formula, space group, functional, remark, result
"amorphous Bi–Nb–Ge–Si–O (17.2 at.% Bi, 11 at.% Nb, 4.1 at.% Ge, 2.1 at.% Si and 65.6 at.% O)", -, ML-r²SCAN with HSE06's shift, a learned potential made the glass; this method failed a lab check, estimated Tauc gap 3.84 eV
UZr3Tc4(111) surface, "Pmmm, No. 47", ML-r²SCAN, -, work function 3.70 eV
Sr8NiIn2, "C2/m, No. 12", ML-PBEsol+SOC, -, phonon-limited resistivity at 300 K 115 μΩ cm
Hf2Ti10Mn3Se10S10, "C2/m, No. 12", ML-r²SCAN, -, mean linear thermal expansion at 300 K 13.0 ppm/K